Estimates, from a fitted model

For each compound: ML-estimated band gap [eV]; ML-estimated volume per atom [Å³]; ML-estimated Young's modulus [GPa]; ML-estimated heat conductivity [W/(m K)]; ML-estimated enthalpy of formation [eV/atom]
VSe0.25S1.75: 0.44 17.72 66 2.6 -0.9
Li4Zn4Si19: 0.9 18.07 110 7.8 -0.07
Cd0.75Al0.7Ag0.2In1.4Te4: 1.3 33.5 38 0.75 -0.48
Si0.046Ge0.945Sn0.0023Ga0.0067: 0.72 22.7 110 11 -0.01
MnH4C2: 3.6 8.76 39 4.0 -0.07
NaYGeS4: 3.1 23.3 45 1.7 -1.4
BaIn2Se6: 1.8 29.0 39 0.68 -0.9
RbYTe3O8: 3.5 17.39 52 1.2 -1.9